Values estimated by a neural network.

GaAs1−xSbx (x = 0.75)/HgxMg1−xSe (x = 0.4375) heterojunction on Hg0.625Cd0.375S(001) | ML-HSE06 with spin–orbit coupling (remark: this method failed a lab check) | hole barrier from the first layer into the second 1.43 eV
InxGa1−xAs (x = 0.4375)/In0.5Al0.5As0.4375Sb0.5625 heterojunction on InP(110) | ML-HSE06 with spin–orbit coupling (remark: this method failed a lab check) | hole barrier from the first layer into the second -0.44 eV
In0.625Al0.125Ga0.25Sb/InSb heterojunction on GaSb(001) | ML-HSE06 with spin–orbit coupling (remark: this method failed a lab check) | hole barrier from the first layer into the second -0.16 eV
In0.25Al0.5625Ga0.1875N/InxAl1−xN (x = 0.1875) heterojunction on ZnO(0001) | ML-HSE06 with spin–orbit coupling (remark: this method failed a lab check) | hole barrier from the first layer into the second 0.14 eV
In0.125Al0.1875Ga0.6875Sb/MgSe1−xTex (x = 0.375) heterojunction on MgTe(001) | ML-HSE06 with spin–orbit coupling (remark: this method failed a lab check) | hole barrier from the first layer into the second 1.65 eV
MgS/In0.4375Ga0.5625As0.8125P0.1875 heterojunction on GaAs(001) | ML-HSE06 with spin–orbit coupling (remark: this method failed a lab check) | hole barrier from the first layer into the second -2.47 eV
GaAs1−xSbx (x = 0.1875)/In0.9375Ga0.0625As0.6875P0.3125 heterojunction on Si(001) | ML-HSE06 with spin–orbit coupling (remark: this method failed a lab check) | hole barrier from the first layer into the second 0.14 eV
In0.3125Al0.6875As0.0625P0.9375/Sn heterojunction on GaAs(110) | ML-HSE06 with spin–orbit coupling (remark: this method failed a lab check) | hole barrier from the first layer into the second -1.53 eV
In0.875Ga0.125As/In0.6875Al0.3125As0.875Sb0.125 on MgSe(001) | ML-HSE06 with spin–orbit coupling (remark: this method failed a lab check) | hole barrier from the first layer into the second 0.02 eV
InAs1−xPx (x = 0.25)/CdxMg1−xSe (x = 0.125) heterojunction on InP(001) | ML-HSE06 with spin–orbit coupling (remark: this method failed a lab check) | hole barrier from the first layer into the second 1.62 eV
In0.6875Ga0.3125As0.6875Sb0.3125/In0.375Al0.625As0.5625P0.4375 heterojunction on InP(001) | ML-HSE06 with spin–orbit coupling (remark: this method failed a lab check) | hole barrier from the first layer into the second 0.84 eV
In0.625Al0.25Ga0.125As/AlAs1−xSbx (x = 0.625) heterojunction on In0.875Al0.125P(001) | ML-HSE06 with spin–orbit coupling (remark: this method failed a lab check) | hole barrier from the first layer into the second -0.27 eV
GaSb/GaAs1−xSbx (x = 0.4375) heterojunction on GaSb(001) | ML-HSE06 with spin–orbit coupling (remark: this method failed a lab check) | hole barrier from the first layer into the second 0.08 eV
ZnSe1−xTex (x = 0.5)/In0.3125Al0.25Ga0.4375As heterojunction on InP(001) | ML-HSE06 with spin–orbit coupling (remark: this method failed a lab check) | hole barrier from the first layer into the second -0.31 eV
In0.1875Al0.625Ga0.1875As/AlP heterojunction on InP(001) | ML-HSE06 with spin–orbit coupling (remark: this method failed a lab check) | hole barrier from the first layer into the second 0.38 eV
GaAs1−xSbx (x = 0.5625)/AlxGa1−xSb (x = 0.1875) heterojunction on GaSb(001) | ML-HSE06 with spin–orbit coupling (remark: this method failed a lab check) | hole barrier from the first layer into the second 0.01 eV
In0.8125Al0.1875As0.625P0.375/In0.3125Al0.4375Ga0.25As on GaAs(110) | ML-HSE06 with spin–orbit coupling (remark: this method failed a lab check) | hole barrier from the first layer into the second 0.10 eV
In0.3125Al0.6875As0.9375Sb0.0625/AlAs1−xSbx (x = 0.125) heterojunction on In0.5Al0.5As(001) | ML-HSE06 with spin–orbit coupling (remark: this method failed a lab check) | hole barrier from the first layer into the second 0.02 eV
InxGa1−xAs (x = 0.375)/Al0.75Ga0.25As0.375P0.625 heterojunction on AlP0.375Sb0.625(001) | ML-HSE06 with spin–orbit coupling (remark: this method failed a lab check) | hole barrier from the first layer into the second 0.40 eV
AlxGa1−xSb (x = 0.75)/InxGa1−xAs (x = 0.5) heterojunction on In0.0625Al0.9375Sb(110) | ML-HSE06 with spin–orbit coupling (remark: this method failed a lab check) | hole barrier from the first layer into the second 0.06 eV
GaAs1−xPx (x = 0.1875)/In0.0625Ga0.9375As0.8125P0.1875 heterojunction on InSb(001) | ML-HSE06 with spin–orbit coupling (remark: this method failed a lab check) | hole barrier from the first layer into the second 0.02 eV
InAs0.125P0.875/Hg0.125Zn0.375Mg0.5Se on InP(001) | ML-HSE06 with spin–orbit coupling (remark: this method failed a lab check) | hole barrier from the first layer into the second 0.72 eV
In0.4375Al0.25Ga0.3125As0.4375Sb0.5625/AlSb on GaAs0.375Sb0.625(001) | ML-HSE06 with spin–orbit coupling (remark: this method failed a lab check) | hole barrier from the first layer into the second 0.06 eV
In0.9375Al0.0625As0.9375Sb0.0625/InAs1−xPx (x = 0.3125) heterojunction on ZnTe(001) | ML-HSE06 with spin–orbit coupling (remark: this method failed a lab check) | hole barrier from the first layer into the second 0.15 eV